{"formula": "PtSn2 on In2AsP(001)", "xc": "ML-r2SCAN meta-GGA", "interface energy per unit area [J m⁻²]": 0.75}
{"formula": "orthorhombic P₃C₃S₄O₄F₅", "sg": "#62", "xc": "ML-HSE06 hybrid DFT", "predicted E_g [eV]": 4.53}
{"formula": "HfNb9Al3B13", "sg": "P4/mmm", "case": "(101) surface", "xc": "ML-r2SCAN+rVV10", "vacuum work function [eV]": 4.33}
{"formula": "tetragonal In₂La₂Si₂C", "sg": "#139", "xc": "ML-r2SCAN+rVV10", "predicted E_g [eV]": 0.00}
{"formula": "amorphous Si44Y28Sr17Sc11 oxynitride with 18% N", "xc": "ML-r2SCAN+rVV10", "remark": "a learned potential made the glass", "elastic modulus [GPa]": 96}
{"formula": "Cd0.25Zn0.75O/Al0.125Ga0.875N on Al0.75Ga0.25N(0001)", "xc": "ML-HSE06 + SOC", "remark": "this method failed a lab check", "valence-band offset (Cd₀.₂₅Zn₀.₇₅O minus Al₀.₁₂₅Ga₀.₈₇₅N) [eV]": 0.35}
{"formula": "monolayer α-In₂Se₃ (octahedral In down) on a NiSi₂(110) electrode", "xc": "ML-r2SCAN+rVV10 with HSE06 band edges", "remark": "this method failed a lab check", "n-SBH [eV]": -0.37}
{"formula": "amorphous Si₁₈As₁₅Se₆₇", "xc": "ML-r2SCAN+D3", "remark": "a learned potential made the glass", "predicted gap without tail states [eV]": 2.03}
{"formula": "monoclinic HfSc₄C₄", "sg": "#10", "xc": "ML-r2SCAN meta-GGA", "room-temperature resistivity [uOhm cm]": 55}
{"formula": "orthorhombic IrNi₄Zn₁₀MgLa₃", "sg": "#47", "xc": "ML-r2SCAN meta-GGA", "predicted E_g [eV]": 0.00}
{"formula": "rhombohedral NiRh₃B", "sg": "#166", "xc": "ML-r2SCAN meta-GGA", "ω_p [eV]": 4.20}
{"formula": "amorphous Ge₂₄Si₁₀Se₆₆", "xc": "an ML model of a learned potential", "density (d) [g/cm³]": 3.69}
{"formula": "face-centered cubic elemental rhodium", "case": "dilute Mg impurity", "xc": "ML-r2SCAN meta-GGA", "E_sol relative to the pure solute element [eV]": -0.83}
{"formula": "NiMo electrode on Al₂O₃", "xc": "ML-r2SCAN meta-GGA", "remark": "a learned potential made the glass", "work of separation W_sep without relaxation [J m⁻²]": 1.81}
{"formula": "cubic GaN(110) on tetragonal CuBS₂(101)", "xc": "ML-r2SCAN+rVV10 with HSE06 band edges", "valence-band offset (GaN minus CuBS₂) [eV]": -1.14}
{"formula": "amorphous Al68O32 at 2.153 g/cm³", "xc": "ML-r2SCAN+rVV10", "remark": "a learned potential made the glass", "formation energy E_f [eV per atom]": -1.64}
{"formula": "tetragonal Sb₂ScO₄(103) surface", "sg": "#139", "xc": "ML-r2SCAN meta-GGA", "vacuum work function [eV]": 4.26}
{"formula": "AgZnInS3", "sg": "Cm", "case": "Zn on Ag's site", "xc": "ML-HSE06 hybrid DFT", "remark": "further charges may be stable", "E(0/+) - E_VBM [eV]": 1.50}
{"formula": "cubic CaIr₆Ba", "sg": "#200", "xc": "ML-r2SCAN meta-GGA", "predicted E_g [eV]": 0.00}
{"formula": "rhombohedral indium(II) selenide", "sg": "#160", "case": "bromine-for-selenium substitution, in the growth environment that most promotes this defect", "xc": "ML-r2SCAN+rVV10 with HSE06 band edges", "remark": "further charges may be stable", "ΔH_f (E_F = E_VBM + E_g/2) [eV]": 0.57}
{"formula": "TlP3PdF18", "sg": "C2/m", "case": "at 300 K", "xc": "ML-r2SCAN+rVV10", "lattice thermal conductivity κ_pure of isotopically pure material [W/(m K)]": 0.60}
{"formula": "monoclinic V₂Ba₈O", "sg": "#12", "xc": "ML-r2SCAN+rVV10", "ΔE_f [eV per atom]": -0.32}
{"formula": "amorphous C₁₁N₈₃H₆ (at.%, density 2.175 g/cm³)", "xc": "ML-r2SCAN meta-GGA", "remark": "a learned potential made the glass", "low-frequency dielectric constant": 6.72}
{"formula": "Cu₃W electrode on Al₂O₃, interfacial oxygen 4.5 nm⁻²", "xc": "ML-r2SCAN meta-GGA", "remark": "a learned potential made the glass; this method failed a lab check", "effective work function [eV]": 4.99}
{"formula": "Sr₀.₅Pb₀.₅TiO₃/SrSnO₃ heterostructure (substrate: AgNbO₃(001))", "xc": "an ML model of a dielectric-dependent hybrid + SOC", "remark": "this method failed a lab check", "conduction-band offset (SrSnO₃ minus Sr₀.₅Pb₀.₅TiO₃) [eV]": 0.27}
{"formula": "amorphous As15Sb85", "xc": "ML-HSE06 hybrid DFT", "remark": "a learned potential made the glass", "predicted gap without tail states [eV]": 1.25}
{"formula": "NaCaGa3P4", "sg": "P2221", "case": "Ho on Na's site", "xc": "ML-DD-RSH-CAM", "remark": "further charges may be stable; 4f levels left out", "acceptor ionization energy (-/0) [eV]": 1.69}
{"formula": "TlIn3O3(OH)5Cl", "sg": "Pmn21", "xc": "ML-r2SCAN meta-GGA", "electronic contribution to the dielectric constant from r2SCAN": 3.88}
{"formula": "bilayer of ScPSe₄", "xc": "ML-r2SCAN+rVV10", "remark": "this method failed a lab check", "work of separation W_sep [J m⁻²]": 0.249}
{"formula": "Pt3Y on amorphous HfO2", "xc": "ML-r2SCAN meta-GGA", "remark": "a learned potential made the glass; this method failed a lab check", "effective work function [eV]": 4.35}
{"formula": "rhombohedral Mo₂Ba₃O₆N₂", "sg": "#166", "xc": "ML-r2SCAN meta-GGA", "electron band mass [mₑ]": 1.88}
{"formula": "TlO_x-inserted amorphous SiO₂/HfO₂ at a cation dose of 10.9×10¹⁴ cm⁻²", "xc": "ML-r2SCAN meta-GGA", "remark": "a learned potential made the glass; this method failed a lab check; the HfO2 is largely crystalline", "threshold voltage shift [V]": -1.157}